Surrogate-model predictions

Formula & Space group & Case & Functional & Result \\
\hline
HfO2 & Pca21 & interstitial N atom [+1], polar orthorhombic & ML-HSE06 & migration barrier 1.52 eV \\
CdTe & - & W interstitial carrying total charge +2, zinc-blende & estimated r2SCAN & migration enthalpy 0.99 eV \\
GaP & F-43m & 0 state of mobile interstitial Ge, zinc-blende & estimated r2SCAN & migration barrier 0.78 eV \\
ZnS & - & Nb in interstitial configuration [+2], zinc-blende & ML-r2SCAN & diffusion barrier 1.24 eV \\
Y3Al5O12 & - & As in interstitial configuration, q = -1, garnet & ML-estimated r2SCAN & migration energy 0.64 eV \\
zinc-blende BAs & - & La_B with a neighbouring V_B [+3] & ML-predicted r2SCAN & diffusion barrier 4.15 eV \\
Cu2O & Pn-3m & interstitial N atoms carrying total charge -3, cuprite & ML-predicted r2SCAN & activation energy for migration 1.06 eV \\
GeO2 & P3121 & +1 state of Pt in interstitial configuration, α-quartz & ML-r2SCAN & migration barrier 0.68 eV \\
Y2O3 & Ia-3 & +3 state of interstitially diffusing P, bixbyite & ML-r2SCAN & hopping barrier for long-range diffusion 1.93 eV \\
wurtzite BeO & - & Cu_i(-1) & surrogate r2SCAN & migration enthalpy 0.64 eV \\
ZnSe & F-43m & +4 state of Zr on interstitial sites, zinc-blende & estimated r2SCAN & hopping barrier for long-range diffusion 1.81 eV \\
ZnTe & - & Sb(i) carrying total charge +3, zinc-blende & estimated HSE06 & kinetic barrier to long-range diffusion 1.12 eV \\
rutile SnO2 & - & -3 state of W_Sn bound to a nearest-neighbour Sn vacancy & surrogate r2SCAN & energy barrier for diffusion (excluding formation) 3.74 eV \\
SiC & - & O interstitial with charge +2, 4H & surrogate r2SCAN & migration energy 2.87 eV \\
TiO2 & P42/mnm & Se migration by the vacancy mechanism, rutile, on O's site, paired with a vacancy of O, charge 0 & surrogate r2SCAN & long-range migration barrier 2.56 eV \\
HfZrO4 & Pc & interstitial bismuth diffusion, ordered ferroelectric, charge +1 & surrogate HSE06 & migration barrier 1.37 eV \\
LaAlO3 & - & mobile interstitial Co, q = +3, rhombohedral & ML-estimated HSE06 & kinetic barrier to long-range diffusion 2.54 eV \\
SrTiO3 & I4/mcm & interstitial I atoms carrying total charge -1, tetragonal & estimated r2SCAN & kinetic barrier to long-range diffusion 1.47 eV \\
InP & - & S in interstitial configuration with charge -2, zinc-blende & ML-predicted r2SCAN & migration barrier 1.12 eV \\
rock-salt ZrN & - & vacancy-assisted Ru on Zr sites (with V_Zr) & surrogate r2SCAN & migration enthalpy 3.72 eV \\
GaAs & F-43m & C(i), q = +2, zinc-blende & surrogate HSE06 & kinetic barrier to long-range diffusion 1.1 eV \\
BN & P63/mmc & interstitial Cu atom carrying total charge -1, hexagonal & ML-estimated r2SCAN & migration barrier 0.14 eV \\
ZrO2 & - & +3 state of W in interstitial configuration, monoclinic & ML-predicted HSE06 & hopping barrier for long-range diffusion 2.72 eV \\
HfSiO4 & - & mobile interstitial Pd in charge state +3, zircon-type & ML-estimated HSE06 & migration barrier 1.02 eV \\
Si & Fd-3m & interstitially diffusing Y in charge state +3, diamond-cubic & ML-estimated r2SCAN & migration barrier 1.77 eV \\
AlN & P63mc & +1 state of Br(N) diffusing via V(N), wurtzite & surrogate r2SCAN & long-range migration barrier 5.09 eV \\
C & - & S_i in the -2 charge state, diamond-cubic & estimated r2SCAN & kinetic barrier to long-range diffusion 3.87 eV \\
La2O3 & - & interstitially diffusing As in the +5 charge state, hexagonal & ML-r2SCAN & migration barrier 1.94 eV \\
In2O3 & Ia-3 & interstitial Re, q = +2, bixbyite & surrogate HSE06 & migration energy 1.94 eV \\
θ-Al2O3 & - & Se substituting O and migrating via a O vacancy with charge 0 & estimated r2SCAN & rate-limiting migration barrier 4.31 eV \\
fluorite CaF2 & - & Ta on the Ca site paired with a Ca vacancy with charge +1 & surrogate r2SCAN & rate-limiting migration barrier 3.14 eV \\
fluorite-type CoSi2 & - & Li_Co bound to a nearest-neighbour Co vacancy & ML-predicted r2SCAN & hopping barrier for long-range diffusion 2.49 eV \\